{"formula": "orthorhombic NH4PbBr3(100) slab", "sg": "Pnma, no. 62", "xc": "ML-r2SCAN+rVV10", "ionisation energy [eV]": 6.5}